Machine-learning estimates, not calculations

{"formula": "interface between Co(0001) and LaInO3(100)", "xc": "ML-r2SCAN+rVV10", "remark": "this method failed a lab check: a work of adhesion's change between two substrates", "ideal work of separation [J/m^2]": 1.85}
{"formula": "tetragonal MnIr(110) deposited on cubic LiBr(110)", "xc": "ML-r2SCAN+rVV10", "remark": "this method failed a lab check: work of separation", "ideal work of separation [J/m^2]": 0.79}
{"formula": "fcc Cu(100) deposited on cubic GaN(100)", "xc": "ML-r2SCAN+rVV10", "remark": "this method failed a lab check: work of separation", "ideal work of separation [J/m^2]": 3.42}
{"formula": "P4/nmm Ta2Se(001) on Pm-3m TaIr3(100)", "xc": "ML-r2SCAN+rVV10", "ideal work of separation [J/m^2]": 1.74}
{"formula": "Cc Cu2GeS3(010) on I-43d Sc4C3(110)", "xc": "ML-r2SCAN+rVV10", "ideal work of separation [J/m^2]": 2.78}
{"formula": "cubic ScPtSb(100) deposited on hexagonal CdSe(10-10)", "xc": "ML-r2SCAN+rVV10", "ideal work of separation [J/m^2]": 0.97}
{"formula": "orthorhombic SrCaSi(001) deposited on orthorhombic BiVO4(010)", "xc": "ML-r2SCAN+rVV10", "ideal work of separation [J/m^2]": 1.39}
{"formula": "P6/mmm TiB2(10-11) on P63/mmc Ta3AlC2(0001)", "xc": "ML-r2SCAN+rVV10", "ideal work of separation [J/m^2]": 4.82}
{"formula": "monoclinic Nb2Se(001) deposited on monoclinic TiS3(001)", "xc": "ML-r2SCAN+rVV10", "remark": "this method failed a lab check: work of separation", "ideal work of separation [J/m^2]": 0.98}
{"formula": "Cmcm LaRh(001) on Pnnm RuP2(010)", "xc": "ML-r2SCAN+rVV10", "remark": "this method failed a lab check: work of separation", "ideal work of separation [J/m^2]": 2.47}
{"formula": "hexagonal Dy(10-11) deposited on matlockite-type BaHCl(001)", "xc": "ML-r2SCAN+rVV10", "remark": "this method failed a lab check: work of separation", "ideal work of separation [J/m^2]": 0.51}
{"formula": "α-Al(110) deposited on rhombohedral MoS2(0001)", "xc": "ML-r2SCAN+rVV10", "remark": "this method failed a lab check: work of separation", "ideal work of separation [J/m^2]": 0.64}
{"formula": "Ni(111) on AlF3(10−10) (rhombohedral trifluoride structure)", "xc": "ML-r2SCAN+rVV10", "remark": "this method failed a lab check: a work of adhesion's change between two substrates", "ideal work of separation [J/m^2]": 0.75}
{"formula": "P6/mmm ZrB2(0001) on Im-3m K(110)", "xc": "ML-r2SCAN+rVV10", "ideal work of separation [J/m^2]": 1.48}
{"formula": "face-centered cubic Pd(111) deposited on cubic Rb2Te(111)", "xc": "ML-r2SCAN+rVV10", "remark": "this method failed a lab check: work of separation", "ideal work of separation [J/m^2]": 1.01}
{"formula": "hexagonal Mg(10-10) deposited on cubic TbHg(111)", "xc": "ML-r2SCAN+rVV10", "ideal work of separation [J/m^2]": 1.7}